Machine-learning estimates, not calculations

trigonal lanthanum(III) oxide in P-3m1, Se$_\text{i}$ diffusion, hexagonal, q=+2
functional: ML-estimated r2SCAN
migration barrier: 1.26 eV